1. Ga1 Mn2 Zn1 (space group P4/mmm): ML-DFT-r2SCAN plasma frequency ωp 4.11 eV
2. As6 Mn1 Pd1 (space group C2/m): ML-DFT-r2SCAN plasma frequency ωp 2.66 eV
3. Cu1 Ni1 Sc1 Zn1 (space group F-43m): ML-DFT-r2SCAN plasma frequency ωp 5.99 eV
4. Ba3 Cu4 P4 (space group P-1): ML-DFT-r2SCAN plasma frequency ωp 1.16 eV